Formula; Functional; Remark; Electron barrier [eV]
RuGa on top of F-terminated diamond(110); ML-r2SCAN with HSE06 band edges; this method failed a lab check; 0.97
NbB on CdSe(0001); ML-r2SCAN with HSE06 band edges; this method failed a lab check; -0.41
Rh2Sb on top of AlGaN2(0001); ML-r2SCAN with HSE06 band edges; this method failed a lab check; 1.49
MgAg on top of Si(111); ML-r2SCAN with HSE06 band edges; this method failed a lab check; 0.55
Er5Si3 on top of Si(111), with S segregation; ML-r2SCAN with HSE06 band edges; "this method failed a lab check; 4f levels left out"; 0.32
V3B2 on AlAs(001); ML-r2SCAN with HSE06 band edges; this method failed a lab check; 0.83
Ni2P on top of Ge(111); ML-r2SCAN with HSE06 band edges; this method failed a lab check; 0.63
YZn3 on top of GaSb(110); ML-r2SCAN with HSE06 band edges; this method failed a lab check; 0.24
TiIr3 on top of ZnO(10-10); ML-r2SCAN with HSE06 band edges; this method failed a lab check; -0.13
TiN on top of BP(110); ML-r2SCAN with HSE06 band edges; this method failed a lab check; 1.28
HfMo2 on Ge(001); ML-r2SCAN with HSE06 band edges; this method failed a lab check; 0.44
NiSb2 on AlGaN2(10-10); ML-r2SCAN with HSE06 band edges; this method failed a lab check; 1.90
Pd2Ga on AlGaN2(10-10); ML-r2SCAN with HSE06 band edges; this method failed a lab check; 2.20
ScAg on 3C-SiC(110); ML-r2SCAN with HSE06 band edges; this method failed a lab check; 0.52
YGa6 on top of AlAs(001); ML-r2SCAN with HSE06 band edges; this method failed a lab check; 0.60
W5Si3 on top of 6H-SiC(000-1); ML-r2SCAN with HSE06 band edges; this method failed a lab check; 1.21